Surrogate-model predictions

formula & theory & remark & work of separation [J/m²] \\
\hline
P42/mnm SnO2(100) on P-3m1 Er2O2Se(0001) & ML-estimated r2SCAN+rVV10 & - & 1.5 \\
CeO2 (111) covered by YGe (010) & ML-estimated r2SCAN+rVV10 & this method failed a lab check: work of separation & 2.07 \\